Properties predicted by machine learning for possibly hypothetical materials

(001)-oriented manganese(II) bisulfate surface (P21/c) / ML-r2SCAN+U / ionization potential: 7.58 eV
amorphous Si64La30Al6 oxide / ML-r2SCAN with HSE06's shift (remark: a learned potential made the glass; this method failed a lab check) / estimated Tauc gap: 6.54 eV
Ca(111) (Fm-3m)/Co2MnSi(111) (Fm-3m) interface / ML-r2SCAN+rVV10 (remark: this method failed a lab check) / work of separation: 2.53 J/m²
K(110)/rock salt-structured BaO(110) stack / ML-r2SCAN+rVV10 (remark: this method failed a lab check) / work of separation: 0.54 J/m²